Estimates for ideal, clean interfaces

ML-r2SCAN+rVV10 gives a β-TeO₃(0001)/orthorhombic FeP₂(010) junction a work of separation (WoS) of 3.96 J/m2. ML-r2SCAN+rVV10 predicts that a cubic ZrRu(100)/orthorhombic Cu₃Sn(100) junction has a work of separation (WoS) of 3.38 J/m2.